Throughout this document, values are a machine-learned model's estimates of what the named functional would produce, not calculations or measurements. Some random noise has been added.

The complex binding energy (sum of the two neutral formation energies minus that of the neutral pair) for antimony on the Te sublattice directly beside chromium substituting for Te in ML MoTe2, according to surrogate HSE06, is about 1.0 eV.
Surrogate r²SCAN puts the impurity-modified work of separation for a layer of Rh (111) on a substrate of rhombohedral perovskite-structured LaAlO3 (10-10) with 1.4e15 atoms/cm² of sulfur sandwiched between them (remark: not checked against measurements) at 0.1 J m⁻².
For a Se–Pt defect pair (Se_N–Pt_Si) in β-trisilicon tetranitride (P63/m), surrogate HSE06 gives the binding energy E_b (neutral defects, energy released on pairing) as 5.8 eV.
Surrogate HSE06 puts the complex binding energy (> 0 is attractive) for neutral defects for the B(i)-N(i) associate in diamond-cubic germanium (Fd-3m, #227) at about 3.4 eV.
For a system consisting of the O–P complex (O_i–P_Si) in 4H-SiC, the surrogate HSE06 association energy (neutral pair from neutral constituents, > 0 is attractive) is 2.10 eV.
For Pt3Sn (111) deposited over 3.0e14 atoms/cm² of magnesium on rutile-structured MgF2 (101) (remark: not checked against measurements), we find the surrogate r²SCAN film-substrate work of separation (including relaxation, with the impurity remaining on the surface where it is more stable) to be about 0.9 J m⁻².
Surrogate r²SCAN predicts the work of separation for an overlayer of Ta (110) on B-type pentoxide-structured Ta2O5 (100) with 12.5 atoms/nm² of zirconium at the buried interface (remark: not checked against measurements) to be 2.35 J m⁻².
Surrogate HSE06 predicts the pair binding strength (energy by which the neutral pair lies below its separate neutral constituents) for a single W vacancy paired with an added manganese atom on top of the layer at nearest-neighbour distance in ML WS2 to be 5.78 eV.
For a film of Co (0001) on orthorhombic perovskite-structured LaScO3 (100) with a sheet density of 8.7e14 hydrogen atoms per cm² at the interface (remark: not checked against measurements), the interfacial work of separation (both surfaces relaxed, impurity retained by the one that binds it more strongly) expected from surrogate r²SCAN is 0.71 J m⁻².
The surrogate r²SCAN number for the segregation energy of the Zr_i defect where Nb meets Ge (100) (remark: an idealized interface) is -2.7 eV.
Question: For the Sb (0001)/B-ended aluminium diboride-structured ZrB2 (0001) interface after the addition of 1.9 atoms/nm² of nitrogen (remark: this method has passed no lab check, and failed one on pairs that react), what is the work of separation after relaxation in surrogate r2SCAN+rVV10? Answer: 1.25 J m⁻².
For the total binding energy of the vacancy-dopant cluster SMg2V in diamond cubic Si (#227) (remark: all defects neutral), surrogate HSE06 yields 6.86 eV.
Within the surrogate HSE06 approximation, the total vacancy-dopant binding energy for the BeC2V cluster in diamond cubic Si (Fd-3m) (remark: all defects neutral) takes the value 2.3 eV.
This section concerns the Pt-Ru pair (Pt_{i}–Ru_{i}) in α-tin(II) oxide, whose pair binding energy (positive = bound) for neutral pair from neutral constituents in surrogate HSE06 is 1.1 eV.
The relaxed work of separation for the Al3Sc (111)-on-FeB-structured TiSi (001) interface carrying 13.5 atoms/nm² of titanium (remark: this method has passed no lab check, and failed one on pairs that react), according to surrogate r2SCAN+rVV10, is 3.4 J m⁻².
